Machine-learning estimates, not calculations

Formula  Space group  System  Method  Remark  Result
hafnium dioxide (HfO$_{2}$)  Pca2$_{1}$, orthorhombic  v$_\text{Hf}$-mediated C$_\text{Hf}$ diffusion, polar orthorhombic, -4 charge state  ML-predicted r2SCAN  -  migration barrier 3.1 eV
zinc-blende SiGe  F-43m  As on Si's site next to Co on Si's site, an ordered alloy  ML-predicted HSE06  -  binding energy (> 0 is attractive) for neutral pair from neutral constituents 1.02 eV
ZB gallium(III) arsenide  -  Cu-W pair (Cu$_\text{Ga}$–W$_\text{Ga}$)  ML-estimated HSE06  -  binding energy (> 0 is attractive) for Cu$_\text{Ga}$′′ + W$_\text{Ga}^{•}$ ⇌ (Cu$_\text{Ga}$–W$_\text{Ga}$)′ 0.67 eV
wurtzite gallium(III) nitride  -  Mg-Y pair (Mg$_\text{Ga}$–Y$_\text{Ga}$)  surrogate HSE06  shallow levels aren't counted  ε(0/-1) − E$_{v}$ 0.21 eV
wurtzite aluminium nitride  -  Mn-O pair (Mn$_\text{Al}$–O$_\text{N}$)  ML-estimated HSE06  shallow levels aren't counted  ε(+2/+1) − E$_{v}$ 0.51 eV
SiC  P63mc  Ti migration by the interstitial mechanism, 4H, charge +1  ML-estimated r2SCAN  -  migration barrier 2.81 eV
zinc blende ZnS  -  I-N pair (I$_\text{S}$–N$_\text{i}$)  surrogate HSE06  -  binding energy (> 0 is attractive) for neutral pair from neutral constituents 2.66 eV
ordered Hf$_{0.5}$Zr$_{0.5}$O$_{2}$  Pc, monoclinic  Ag-H pair (Ag$_\text{Zr}$–H$_\text{i}$), an ordered alloy  ML-HSE06  shallow levels aren't counted  ε(+1/0) − E$_{v}$ 0.61 eV
trisilicon tetranitride (Si$_{3}$N$_{4}$)  P6$_{3}$/m, hexagonal  C interstitial migration, β-phase, -2 charge state  estimated HSE06  -  migration barrier 1.11 eV
low quartz (silicon dioxide)  -  Li-Li pair (Li$_\text{i}$–Li$_\text{i}$)  estimated HSE06  -  binding energy (> 0 is attractive) for neutral pair from neutral constituents 3.75 eV
CuAu-I ordered InGaAs2  P-4m2  Zn on Ga's site next to Zr on Ga's site, an ordered alloy  ML-estimated HSE06  -  binding energy (> 0 is attractive) for neutral pair from neutral constituents 0.91 eV
diamond cubic Si  Fd-3m  C on Si's site next to interstitial Si  ML-predicted HSE06  -  binding energy (> 0 is attractive) for neutral pair from neutral constituents 1.39 eV